* amorphous AsSbSe (atomic ratio As:Sb:Se = 37:29:34): ML-r²SCAN with HSE06's shift (remark: a learned potential made the glass; this method failed a lab check) estimated Tauc gap 0.83 eV
* cubic Hf7 N8 (space group Fm-3m, no. 225): ML-DFT (PBEsol) formation energy -1.82 eV/atom